Estimated by a model fitted to DFT

surrogate HSE06 run on monoclinic HfO2, B_Hf substitution paired with Sn at a Hf site finished: pair binding energy at total charge +2 = 0.4 eV
surrogate HSE06 run on rutile SnO2, Hf_Sn substitution next to In in place of one Sn atom finished: binding energy with the Fermi level at the valence band's top = 0.18 eV
ML-predicted HSE06 run on bulk 2H-WS2, Fe on W's site next to K on W's site finished: binding energy (positive if they attract) (Fermi level at mid-gap) = 0.67 eV
ML-DFT-r2SCAN run on zinc blende BAs, diffusion of interstitial vanadium, +1 charge state finished: migration barrier = 1.71 eV
ML-predicted HSE06 run on antiferrodistortive SrTiO3, Fe_Ti-V_Ti pair (remark: shallow levels aren't counted) finished: +1/0 charge-state transition energy above the VBM = 0.87 eV
estimated HSE06 run on rhombohedral LaAlO3 (space group R-3c), Ta-on-Al substitution in the first coordination shell of the F_O substitutional defect finished: pair binding energy at total charge 0 = 0.39 eV
surrogate HSE06 run on zinc-blende SiGe, extra, interstitial Li atom beside substitutional Au on the Ge sublattice, an ordered alloy finished: fixed-charge binding energy (q = +1) = 0.34 eV
ML-HSE06 run on α-Al2O3, single W atom replacing Al and the Cu_i defect on neighbouring sites (remark: shallow levels aren't counted) finished: ε(-1/-2) referenced to the valence band edge = 7.31 eV
ML-estimated HSE06 run on tetragonal SnO, Be_Sn-Ti_Sn pair (remark: shallow levels aren't counted) finished: energy of the -1/-2 transition below the conduction band bottom = 0 eV
surrogate HSE06 run on HfZrO4 (space group Pc), P occupying one O site as a nearest neighbour of La at a site normally held by Hf, an ordered alloy (remark: shallow levels aren't counted) finished: +2/0 thermodynamic level below the CBM = 2.94 eV
estimated HSE06 hybrid DFT run on 3C-SiC (space group F-43m), Zr on C's site next to interstitial vanadium (V, which isn't a vacancy) finished: binding energy (positive if they attract) (Zr_C(+1) + vanadium_i(+2) → Zr_C–vanadium_i(+3)) = 0.66 eV
ML-HSE06 run on β-Si3N4, nearest-neighbor pair of a Na_Si substitution and Ca replacing a Si atom (remark: shallow levels aren't counted) finished: ε(0/-1) referenced to the valence band edge = 1.13 eV
ML-predicted HSE06 run on wurtzite GaN, substitutional As on the N sublattice paired with substitutional Cl on the N sublattice finished: binding energy (positive if they attract) (As_N(0) + Cl_N(+2) → As_N–Cl_N(+2)) = 0.03 eV
estimated HSE06 run on cubic Y2O3, nearest-neighbour configuration of Hf at a site normally held by Y and Sc on the Y sublattice finished: binding energy at E_F = mid-gap = 0.09 eV
surrogate HSE06 run on hexagonal La2O3 (space group P-3m1), Mn interstitial directly beside the F_O substitutional defect finished: fixed-charge binding energy for F_O(-1) + Mn_i(-1) → F_O–Mn_i(-2) = 0.58 eV
ML-predicted HSE06 run on α-quartz SiO2, P on Si's site next to interstitial K (remark: shallow levels aren't counted) finished: ε(0/-2) above the valence band maximum = 7.41 eV